Surrogate-model predictions

compound	theory	work of separation [J/m²]
CoGe2(110)/Ti3AlC2(0001) junction	surrogate r2SCAN+rVV10	4.59
Sc5Ge3(10-10)/PdTe(10-10) junction	surrogate r2SCAN+rVV10	2.54